Surrogate-model predictions for materials that may not exist (not calculations):

ML-r2SCANh gives Rb2Sr2GeNb2O10 in I4mm a static dielectric constant of 41.3.

ML-r2SCAN+rVV10 with HSE06 band edges gives CdZnTe2(100) [P-4m2] [zincblende (110)] contacted by FeCo(110) [Pm-3m] (remark: this method failed a lab check) an electron barrier of 0.30 eV.

an ML model of a dielectric-dependent hybrid with spin–orbit coupling predicts that β-Al1.5Ga0.5O3/β-Al0.75In0.25GaO3 on β-Al1.25In0.5Ga0.25O3(010) (remark: this method failed a lab check) has a hole barrier from the first layer into the second of -0.15 eV.

ML-r2SCAN+rVV10 gives 59.1MgO·37.3SiO₂·3.6K₂O glass (remark: a learned potential made the glass) a density of 2.76 g/cm³.

ML-DFT-r2SCAN gives amorphous Hf49Ni23Sc14Zr14 oxide (remark: a learned potential made the glass) a static dielectric constant of 19.5.

ML-r2SCAN+rVV10 with HSE06 band edges gives the MgH2(101) [P4_2/mnm]/AlSb(111)B [F-43m] heterointerface a valence offset (film less substrate) of -2.58 eV.

ML-DFT-r2SCAN gives Ti2InN in P63/mmc a resistivity at 300 K of 31.2 μΩ cm.

ML-DFT-r2SCAN predicts that the (100) surface of ordered Hf0.75Ti0.25C in Pm-3m has an adsorption energy of CO by r2SCAN of -1.48 eV.

ML-HSE06 with spin–orbit coupling gives In0.6875Al0.3125As0.875P0.125/GaAs0.5Sb0.5 on In0.625Al0.375As(110) (remark: this method failed a lab check) an electron barrier from the first layer into the second of 0.07 eV.

ML-r2SCAN+rVV10 with HSE06 band edges predicts that Fm-3m Ag(111) on Fd-3m Y2Ti2O7(110) (remark: this method failed a lab check) has an electron barrier of 0.99 eV.

ML-DFT-r2SCAN predicts that the a-HfO2/crystalline NiW interface, with 4.5 interfacial O atoms per nm² (remark: a learned potential made the glass; this method failed a lab check) has an effective work function of 4.56 eV.

an ML model of the study of adsorption in HSE06+D4 (starting from r2SCAN's structures) gives the (10-11) surface of MoSb2 in P6_222 an adsorption energy of H by HSE06+D4 of -0.41 eV.

ML-r2SCAN+rVV10 gives RbBi3Br4Cl8 in Cmc21 (remark: without LO-TO splitting) a highest zone-center phonon of 282 cm-1.

ML-DFT-r2SCAN predicts that PrFeGe3 in I4mm has a mean linear thermal expansion at 300 K of 13.3 ppm/K.

ML-HSE06 with spin–orbit coupling gives the AlxGa1−xN (x = 0.4375)/In0.1875Al0.4375Ga0.375N heterojunction grown on GaN(0001) (remark: this method failed a lab check) a hole barrier from the first layer into the second of -0.21 eV.

ML-r2SCAN with hybrid band edges predicts that an a-YBO3 gate dielectric on GaN (remark: a learned potential made the glass; this method failed a lab check) has an electron barrier of 2.70 eV.

ML-r2SCAN+rVV10 predicts that RbTmS2(10-11) [R-3m] deposited on GaP(100) [F-43m] (remark: this method failed a lab check) has a work of separation of 0.67 J/m².

ML-DFT-r2SCAN gives Mg2Hf3N5 in R-3m a formation energy of -1.68 eV/atom.

ML-r2SCAN+rVV10 predicts that a-Zr0.62Si0.29Y0.09O1.96 (remark: a learned potential made the glass) has a Young's modulus of 113 GPa.

ML-DFT-r2SCAN gives Si9O2N6 in P2_1 an estimated band gap of 1.45 eV.

ML-r2SCAN+rVV10 predicts that a-Te0.52H0.35N0.13 (ρ = 2.355 g/cm³) (remark: a learned potential made the glass) has a formation energy of 0.03 eV/atom.

ML-r2SCAN+rVV10 predicts that ordered Ba0.5Ca0.5Hf0.5Zr0.5Te2 in R-3m has a plasma frequency of 2.89 eV.

an ML model of the study of a defect (r2SCAN, against HSE06's band edges) predicts that Sb_As in BeSnAsP in Cc (remark: further charges may be stable) has a defect's formation energy in mid-gap, under the growth that favours it of 0.32 eV.

ML-DFT-r2SCAN predicts that the (110) surface of ordered Ga0.25Al0.75P in Pmn2_1 has an ionization potential of 5.89 eV.

ML-r2SCAN+rVV10 gives Pnma PdGe(011) on Pm-3m KMnF3(100) (remark: this method failed a lab check) a work of separation of 0.64 J/m².

ML-DFT-HSE06 predicts that the (010) surface of In2Au2P2Se6 in C2/m (from the bulk band edges) has an ionization potential of 5.80 eV.

ML-DFT-r2SCAN predicts that ordered Hf0.5Zr1.5Fe3Al in R3m has a formation energy of -0.29 eV/atom.

ML-DFT-r2SCAN gives the (01-12) surface of Sr3IrO6 in R-3 a surface energy of 0.93 J/m2.

ML-r2SCAN+rVV10 gives ordered ZnSe0.8S0.2 in P3m1 a mean lattice thermal conductivity with one isotope of each element at 300 K by the Boltzmann equation in r2SCAN of 14.6 W/(m K).

ML-DFT-r2SCAN gives NaRhCd3 in Cmmm a bulk modulus of 55 GPa.

ML-DFT-r2SCAN gives Sr4P3 in I4/mmm a resistivity at 300 K of 115 μΩ cm.

ML-DFT-r2SCAN gives Pd3RhSe2 in Ibam a plasma frequency of 3.12 eV.